Surrogate-model predictions

Task: estimate the estimated HSE06 result for the W-C pair (W_Hf–C_Hf) in monoclinic hafnia.
Answer: association energy (neutral defects, positive = bound) 0.55 eV